CsInSnBr6 (P312) by ML-r²SCAN+SOC → spin-splitting strength α in the conduction band 0.0653 eV Å
RbK3Cu2As2 (Pm) by ML-r²SCAN+SOC → spin-splitting strength α in the conduction band 0.0887 eV Å
Li10Mg3Ni2F40 (P-1) by ML-r²SCAN+SOC → spin-splitting strength α in the conduction band 0.0000 eV Å
O7H16NPSi (P21/m) by ML-r²SCAN+SOC → spin-splitting strength α in the conduction band 0.0000 eV Å
Sn(SO3)2 (P-3m1) by ML-r²SCAN+SOC → spin-splitting strength α in the conduction band 0.0000 eV Å
C22H26O6S (Amm2) by ML-r²SCAN+SOC → spin-splitting strength α in the conduction band 0.0135 eV Å
LiICl4 (C2/c) by ML-r²SCAN+SOC → spin-splitting strength α in the conduction band 0.0000 eV Å
Bi2Fe2Al2O9 (P1) by ML-r²SCAN+SOC → spin-splitting strength α in the conduction band 0.1923 eV Å